Learned estimates of DFT results for known or invented materials.

At the ML-r2SCAN meta-GGA level, CuMg₂Zn₂ in Cmc2₁ shows an absorptive part ε2 of the complex permittivity for 633 nm light of 24.1.

According to ML-r2SCAN meta-GGA, Co₂IrNi in R3̄m has an energy of the lowest-lying plasmon of 19.4 eV.

At the ML-r2SCAN + spin-orbit coupling level, CsF₆KRbY in Fm3̄m shows a coefficient α of the SOC-induced valence-band spin splitting of 0.0000 eV Å.

At the ML-r2SCAN meta-GGA level, CuPt₅Zr in P4/mmm shows a cohesive energy per atom of 6.11 eV/atom.

At the ML-r2SCAN+rVV10 with HSE06 band edges level, a Cl vacancy (V_Cl) in Ca₃Cl₃Sb in Pm3̄m (defect formation energy minimized over growth conditions) (remark: further charges may be stable) shows a defect formation energy of the -1 charge state for EF at the valence band edge of 3.08 eV.

According to ML-r2SCAN meta-GGA, SnY in Pm3̄m has an ε2 at 0.5 eV excluding the intraband (Drude) term of 35.1.

According to ML-r2SCAN meta-GGA, AlGeB8N5O8 in P1 has an estimated derivative of the band gap with respect to ln V of -2.93 eV.

According to ML-r2SCAN meta-GGA, TaCo7 in I4/mmm has an elastic constant C12 of 139 GPa.

According to ML-r2SCAN meta-GGA, Ca₄Hf₂N₁₂Ni₂SnTi₃ in P4mm has a formation enthalpy with spin-orbit coupling of -1.23 eV/atom.

At the ML-HSE06 hybrid DFT level, Co₄NaO₁₂Te₂Tl₃ in C2/m shows an estimated Eg^dir of 2.91 eV.

At the ML-r2SCAN meta-GGA level, Ti2Fe8Te3Pd2 in Cmce shows a ν of 0.314.

According to ML-r2SCAN meta-GGA, InP₂Rh₂ in I4/mmm has a mean ε2 over 800–2500 nm (interband only, no Drude term) of 27.5.